{"compound": "Cs10Ag3P2PdO8", "space_group": "P-42m", "method": "ML-G0W0 with spin-orbit coupling", "estimated energy band gap [eV]": 1.63}